formula & symmetry & case & method & remark & result \\
\hline
amorphous HfO2 with a Lu3Hf metal gate & - & - & ML-DFT-r2SCAN & a learned potential made the glass; this method failed a lab check & effective work function 3.33 eV \\
GeV2O7 & Pa-3 & (100) surface & ML-DFT-r2SCAN & - & ionization energy 8.99 eV \\
InGaAs (18.75% In)/InGaAs (37.5% In) heterojunction on a (110) GaP0.25Sb0.75 substrate & - & - & ML-HSE06 with spin–orbit coupling & this method failed a lab check & electron barrier from the first layer into the second 0.01 eV \\
CaGeF5 & C2/c & - & ML-DFT-HSE06 & - & estimated band gap 5.82 eV \\
Rb4GaAu3 & Im-3m & - & ML-DFT-r2SCAN & - & estimated band gap 0.00 eV \\
bismuth telluride & Imm2 & (110) slab, from the bulk band edges & ML-r²SCAN+rVV10 & - & ionization energy 5.07 eV \\
Ca2Gd2O5 & P6_3/mmc & (0001) slab & ML-DFT-r2SCAN & - & surface energy 0.66 J/m2 \\
Na2WSe2O10 & C2/m & (20-1) slab, from the bulk band edges & ML-DFT-HSE06 & - & ionization energy 9.20 eV \\
amorphous Ta64Al36 oxide & - & - & ML-DFT-r2SCAN & a learned potential made the glass & estimated gap with tail states 3.69 eV \\
Be2Ge2AsP3 & C2 & C on P's site & ML-DD-RSH-CAM & further charges may be stable & transition level above valence band (0/-1) 0.03 eV \\
Mn5Ge3PO16 & Imma & - & ML-DFT-r2SCAN & - & shear modulus 97 GPa \\
Mg2Sc2Te5 & C2/c & - & ML-r²SCAN and r²SCAN+rVV10 & - & static permittivity 21.3 \\
BaSr2Ag & Pnma & - & ML-DFT-HSE06 & - & estimated band gap 0.00 eV \\
strontium orthosilicate & Pnma & migration of the strontium vacancy, ion charge: 2, path: the easiest & ML-HSE06 on a learned potential's paths & - & migration barrier 1.03 eV \\
Zn2InAl3Se8 & P-4 & - & ML-r²SCAN+rVV10 & - & shear modulus 25.1 GPa \\
Ti2Ga on Si(110), with segregated P & - & - & ML-r²SCAN with HSE06 band edges & this method failed a lab check & electron barrier 0.31 eV \\